All values below are estimates from a machine-learned model of what the named method would give, not calculations or measurements. Some random noise has been added.

Applied to one Sc atom in an interstitial position at an interface site in the europium disilicide/SiGe (001) stack (remark: an idealized interface), surrogate DFT (r2SCAN) gives the interface segregation energy as about -2.44 eV.
We report the surrogate DFT (r2SCAN) segregation energy per dopant atom for a single Cu interstitial at the interface of nickel (fcc) on SiGe (110) (remark: an idealized interface) as -1.5 eV.
The value we adopt for the surrogate DFT (r2SCAN) interface segregation energy (referenced to the dopant inside the semiconductor, negative if the best interface site attracts it) of trimolybdenum silicide on germanium (110) with Si occupying one Ge site at the interface (remark: an idealized interface) is -0.4 eV.
With surrogate DFT (r2SCAN), the segregation energy per dopant atom for the YIr (relaxed from COD 1523282)/silicon (001) interface with a single Cu interstitial (remark: an idealized interface) is -2.2 eV.
The surrogate DFT (r2SCAN) minimum segregation energy (interface minus semiconductor interior, at the most favourable site) for one Ni atom in an interstitial position at an interface site in the niobium/silicon (110) stack (remark: an idealized interface) is -2.02 eV.
For the segregation energy (negative when the best interface site is more stable than a site inside the semiconductor) for tantalum disilicide (CrSi2 type) on germanium (110) with interstitial Cl at the interface (remark: an idealized interface), the surrogate DFT (r2SCAN) value is -2.76 eV.
In the surrogate DFT (r2SCAN) description of the Pt2Ge/silicon (111) interface with a substitutional N atom (remark: an idealized interface), the segregation energy is -1.0 eV.
Surrogate DFT (r2SCAN) interface segregation energy for interstitial Cl in the interfacial region of dihafnium silicide/SiGe (001) (remark: an idealized interface): -3.0 eV.
